A fitted model's guesses

Calculations on glassy Ta59B23N8Nb10 with ML-r²SCAN (remark: a learned potential made the glass) yield a formation energy E_f of -0.30 eV/atom.
Calculations on glassy 79.5TiO2–20.5Nb2O5 (mol%) with ML-r2SCAN+rVV10 (remark: a learned potential made the glass) yield a formation energy E_f of -3.13 eV/atom.
With ML-r2SCAN+rVV10, we obtain for glassy 81.7SiO2–18.3Li2O (mol%) (remark: a learned potential made the glass) a formation energy E_f of -2.87 eV/atom.
Calculations on glassy H36Si46N18 (1.827 g/cm3) with ML-r2SCAN+rVV10 (remark: a learned potential made the glass) yield a formation energy E_f of -0.22 eV/atom.
With ML-r2SCAN+rVV10, we obtain for glassy 65.5SnO2–14.9In2O3–19.5SiO2 (mol%) (remark: a learned potential made the glass) a formation energy E_f of -1.95 eV/atom.
With ML-r2SCAN+rVV10, we obtain for glassy Si0.93Zr0.07O1.063N0.624 (remark: a learned potential made the glass) a formation energy E_f of -2.20 eV/atom.
With ML-r2SCAN+rVV10, we obtain for glassy 78.6Y2O3–21.4HfO2 (mol%) (remark: a learned potential made the glass) a formation energy E_f of -3.77 eV/atom.
With ML-r2SCAN+rVV10, we obtain for glassy As45Sb12Ta43 (remark: a learned potential made the glass) a formation energy E_f of -0.24 eV/atom.
With ML-r2SCAN+rVV10, we obtain for glassy 84TiO2–16GeO2 (mol%) (remark: a learned potential made the glass) a formation energy E_f of -3.03 eV/atom.
With ML-r2SCAN+rVV10, we obtain for glassy 66.3La2O3–26Al2O3–7.7ZrO2 (mol%) (remark: a learned potential made the glass) a formation energy E_f of -3.59 eV/atom.
Calculations on glassy 51.3Sc2O3–20.4Nb2O5–23GeO2–5.3La2O3 (mol%) with ML-r2SCAN+rVV10 (remark: a learned potential made the glass) yield a formation energy E_f of -3.28 eV/atom.
Calculations on glassy Ba36Te49Se15 with ML-r2SCAN+rVV10 (remark: a learned potential made the glass) yield a formation energy E_f of -1.14 eV/atom.
With ML-r2SCAN+rVV10, we obtain for amorphous Sn49W21Pt16Ag14 oxide (remark: a learned potential made the glass) a formation energy E_f of -1.73 eV/atom.
Calculations on melt-quenched amorphous Co69B20Mo11 with ML-r²SCAN (remark: a learned potential made the glass) yield a formation energy E_f of 0.07 eV/atom.
With ML-r2SCAN+rVV10, we obtain for glassy 40.7In2O3–28.8Al2O3–30.5SiO2 (mol%) (remark: a learned potential made the glass) a formation energy E_f of -2.48 eV/atom.
Calculations on glassy 94.2WO3–5.8Al2O3 (mol%) with ML-r2SCAN+rVV10 (remark: a learned potential made the glass) yield a formation energy E_f of -2.29 eV/atom.
With ML-r2SCAN+rVV10, we obtain for glassy 50Ta2O5–26Bi2O3–24P2O5 (mol%) (remark: a learned potential made the glass) a formation energy E_f of -2.54 eV/atom.
With ML-r2SCAN+rVV10, we obtain for glassy Ge28Si18Se54 (remark: a learned potential made the glass) a formation energy E_f of -0.22 eV/atom.
Calculations on glassy Nb0.91Ta0.09O1.881N0.413 with ML-r2SCAN+rVV10 (remark: a learned potential made the glass) yield a formation energy E_f of -2.58 eV/atom.
Calculations on glassy 61.7TeO2–31.9WO3–6.4In2O3 (mol%) with ML-r2SCAN+rVV10 (remark: a learned potential made the glass) yield a formation energy E_f of -1.60 eV/atom.
Calculations on glassy Si19Ge10Te40Se31 with ML-r2SCAN+rVV10 (remark: a learned potential made the glass) yield a formation energy E_f of -0.14 eV/atom.
With ML-r²SCAN, we obtain for melt-quenched amorphous Fe63Mo19Zr18 (remark: a learned potential made the glass) a formation energy E_f of 0.16 eV/atom.
Calculations on glassy 60.8SiO2–28.7SrO–10.5Al2O3 (mol%) with ML-r2SCAN+rVV10 (remark: a learned potential made the glass) yield a formation energy E_f of -3.16 eV/atom.
With ML-r²SCAN, we obtain for glassy Fe62B20N9Ta9 (remark: a learned potential made the glass) a formation energy E_f of -0.04 eV/atom.
With ML-r2SCAN+rVV10, we obtain for glassy 37.6PbO–29.8TeO2–22.1SiO2–10.5La2O3 (mol%) (remark: a learned potential made the glass) a formation energy E_f of -2.14 eV/atom.
With ML-r2SCAN+rVV10, we obtain for glassy Si52Zn39C9 (2.315 g/cm3) (remark: a learned potential made the glass) a formation energy E_f of 0.22 eV/atom.
Calculations on amorphous La63Zr25C12 oxide with ML-r2SCAN+rVV10 (remark: a learned potential made the glass) yield a formation energy E_f of -3.61 eV/atom.
With ML-r2SCAN+rVV10, we obtain for amorphous Si59Hf41 oxynitride with 50% N (remark: a learned potential made the glass) a formation energy E_f of -2.23 eV/atom.
With ML-r²SCAN, we obtain for melt-quenched amorphous Co53Mo21Ni26 (remark: a learned potential made the glass) a formation energy E_f of 0.18 eV/atom.
Calculations on amorphous Co91Ta9 with ML-r²SCAN (remark: a learned potential made the glass) yield a formation energy E_f of 0.08 eV/atom.
Calculations on glassy 73HfO2–12.4Nb2O5–14.6SiO2 (mol%) with ML-r2SCAN+rVV10 (remark: a learned potential made the glass) yield a formation energy E_f of -3.41 eV/atom.
With ML-r2SCAN+rVV10, we obtain for glassy Al0.84Hf0.16O0.998N0.388 (remark: a learned potential made the glass) a formation energy E_f of -2.72 eV/atom.